Surrogate-model predictions

{"formula": "W2C(111)–Na(110) interface", "xc": "ML-estimated r²SCAN+rVV10", "remark": "this method has passed no lab check, and failed one on pairs that react", "work of separation [J/m^2]": 1.43}
{"formula": "P2/c InNbO4(110) on R-3c LaAlO3(11-20)", "xc": "ML-estimated r²SCAN+rVV10", "work of separation [J/m^2]": 2.18}
{"formula": "I4/m Ta4N5(001) on Fm-3m TiN(100)", "xc": "ML-estimated r²SCAN+rVV10", "work of separation [J/m^2]": 2.12}
{"formula": "Ir(111) on Cu15Si4(100)", "xc": "ML-estimated r²SCAN+rVV10", "work of separation [J/m^2]": 4.07}